Machine-learning estimates, not calculations

We ran ML-predicted r²SCAN+rVV10 on the V3S(110) [I-42m]/Ba3SnO(111) [Pm-3m] interface and found that its work per unit area to separate the interface into two free surfaces is 1.7 J/m^2.

We ran ML-predicted r²SCAN+rVV10 on the NdB6(111) [Pm-3m]/InP(110) [F-43m] interface (remark: this method failed a lab check: work of separation) and found that its work per unit area to separate the interface into two free surfaces is 0.88 J/m^2.

We ran ML-predicted r²SCAN+rVV10 on the Pd(100) [Fm-3m]/LiCoO2(0001) [R-3m] interface (remark: this method failed a lab check: work of separation) and found that its work per unit area to separate the interface into two free surfaces is 1.09 J/m^2.

When the In(001) [I4/mmm]/FePd(101) [P4/mmm] interface is calculated with ML-predicted r²SCAN+rVV10, the work per unit area to separate the interface into two free surfaces is 2.33 J/m^2.

We ran ML-predicted r²SCAN+rVV10 on the LaRh(010) [Cmcm]/ZrSi2(010) [Cmcm] interface and found that its work per unit area to separate the interface into two free surfaces is 2.75 J/m^2.

We ran ML-predicted r²SCAN+rVV10 on the ThCu2P2(10-11) [P-3m1]/LaBO3(100) [Pnma] interface and found that its work per unit area to separate the interface into two free surfaces is 0.89 J/m^2.

We ran ML-predicted r²SCAN+rVV10 on the AlGaN2(010) [Pmc2_1] [wurtzite (10-10)]/Mg2NF(101) [I4_1/amd] interface and found that its work per unit area to separate the interface into two free surfaces is 1.38 J/m^2.

When the V2AlC(0001) [P6_3/mmc]/Zr3AlN(001) [Cmcm] interface is calculated with ML-predicted r²SCAN+rVV10, the work per unit area to separate the interface into two free surfaces is 3.88 J/m^2.

When the KLaO2(10-14) [R-3m]/ScPdSb(110) [F-43m] interface is calculated with ML-predicted r²SCAN+rVV10, the work per unit area to separate the interface into two free surfaces is 1.03 J/m^2.

When the Sc(0001)/rhombohedral perovskite-structured LaAlO3(10−14) interface is calculated with ML-predicted r²SCAN+rVV10 (remark: this method failed a lab check: a work of adhesion's change between two substrates), the reversible work per unit area to separate the interface into two free surfaces is 2.56 J/m^2.

We ran ML-predicted r²SCAN+rVV10 on the FePt(001) [P4/mmm]/ScAlN2(110) [Pmc2_1] [wurtzite (10-10)] interface (remark: this method failed a lab check: work of separation) and found that its work per unit area to separate the interface into two free surfaces is 2.5 J/m^2.

When the MnGa(001) [P4/mmm]/RuTe2(100) [Pa-3] interface is calculated with ML-predicted r²SCAN+rVV10 (remark: this method failed a lab check: work of separation), the work per unit area to separate the interface into two free surfaces is 2.19 J/m^2.

When the Ir(100) [Fm-3m]/Te(10-10) [P3_121] interface is calculated with ML-predicted r²SCAN+rVV10 (remark: this method failed a lab check: work of separation), the work per unit area to separate the interface into two free surfaces is 2.85 J/m^2.

When the Ca(110) [Fm-3m]/CuInS2(110) [I-42d] interface is calculated with ML-predicted r²SCAN+rVV10 (remark: this method failed a lab check: work of separation), the work per unit area to separate the interface into two free surfaces is 2.22 J/m^2.

We ran ML-predicted r²SCAN+rVV10 on the TbZn(110) [Pm-3m]/LaTe(100) [Fm-3m] interface and found that its work per unit area to separate the interface into two free surfaces is 1.33 J/m^2.

When the SrPd5(10-10) [P6/mmm]/PdS2(001) [Pbca] interface is calculated with ML-predicted r²SCAN+rVV10 (remark: this method failed a lab check: work of separation), the work per unit area to separate the interface into two free surfaces is 1.53 J/m^2.